Surrogate-model predictions

anatase TiO2, Ni_Ti-V_Ti pair carrying total charge -2 by ML-estimated r2SCAN -> migration barrier 2.23 eV